Surrogate-model predictions for real and hypothetical materials (not simulated directly):

Compound  Functional  Remark  n-type Schottky barrier [eV]
Ti2Pd3 on top of AlP(001)  ML-r²SCAN with HSE06 band edges  this method failed a lab check  0.69